Machine-learning estimates, not calculations

At the ML-r2SCAN+rVV10 level, Ir(111) on NaF(110) (rock salt structure) (remark: this method failed a lab check: a work of adhesion's change between two substrates) shows a work of separation of 0.6 J/m².